Surrogate-model predictions

crystal, theory, remark, W_sep [J/m^2]
Pm-3m NdCd(111) on P-3m1 La2O3(0001), ML-predicted r2SCAN+rVV10, this method failed a lab check: work of separation, 1.24